Approximate values from a learned model for materials that may not exist (not first-principles results)

| Compound | Space group | Method | B0 [GPa] |
|---|---|---|---|
| C8H7EuO9S | P-1 | ML-r²SCAN+rVV10 | 32.4 |
| La6CoRu2 | P21/c | ML-PBEsol | 41.3 |
| B3Ga2Si5Tc6V | Immm | ML-r2SCAN | 245 |
| CoCuZr | Imma | ML-r2SCAN | 147 |